Machine-learning estimates, not calculations

ML-r2SCAN+rVV10 predicts that Pm-3m YZn(100) on Pm-3m PdCu3(100) has a work of separation of 3.72 J/m².

ML-r2SCAN+rVV10 predicts that a Pbcn W₂C(010)/Cmcm YGe(111) stack has a work of separation of 3.42 J/m².

ML-r2SCAN+rVV10 gives a Pm3̄m BaMoO₃(100)/I4/mcm Fe₂B(101) stack a work of separation of 2.67 J/m².

ML-r2SCAN+rVV10 gives a Cc Cu₂GeSe₃(010)/I4̄2d ZnSiAs₂(110) stack a work of separation of 1.51 J/m².

ML-r2SCAN+rVV10 gives a Fm3̄m BaO(100)/P4/nmm LaCuOSe(102) stack a work of separation of 1.03 J/m².

ML-r2SCAN+rVV10 gives I4/mcm Hf2Si(101) on P4/mmm TaRu(101) a work of separation of 4.13 J/m².

ML-r2SCAN+rVV10 predicts that a R32 Ni₃Se₂(101̄1)/P3̄m1 Ta₂C(011̄1) stack has a work of separation of 2.39 J/m².

ML-r2SCAN+rVV10 gives the CuPd(110)/Co2Si-structured Ni₂Si(101) interface (remark: this method has passed no lab check, and failed one on pairs that react) a work of separation of 3.82 J/m².

ML-r2SCAN+rVV10 predicts that a Pnma TiSi(001)/Fd3̄m Bi₂Ir₂O₇(111) stack has a work of separation of 3.27 J/m².

ML-r2SCAN+rVV10 predicts that a P6₃/m Ti₃Se₄(101̄0)/Pnma CoB(110) stack has a work of separation of 2.29 J/m².

ML-r2SCAN+rVV10 predicts that Pm-3m Sr3SnO(100) on P-3m1 La2O2S(0001) (remark: this method failed a lab check: work of separation) has a work of separation of 0.84 J/m².

ML-r2SCAN+rVV10 predicts that a P3̄m1 CaMg₂As₂(101̄1)/Pnma LaAsTe(001) stack has a work of separation of 0.88 J/m².

ML-r2SCAN+rVV10 predicts that the Ti(0001)/thortveitite-structured Y₂Si₂O₇(111) interface (remark: this method failed a lab check: a work of adhesion's change between two substrates) has a work of separation of 2.25 J/m².

ML-r2SCAN+rVV10 gives an I4/mmm NbPd₃(001)/P6₃/mmc Tc(0001) stack a work of separation of 5.1 J/m².

ML-r2SCAN+rVV10 gives an Im3̄m Na(100)/P6₃/mmc Cr₂AlC(101̄0) stack a work of separation of 1.01 J/m².

ML-r2SCAN+rVV10 gives an I4/mmm Pt₂Si(101)/Fd3̄m Si(110) stack (remark: this method failed a lab check: work of separation) a work of separation of 2.88 J/m².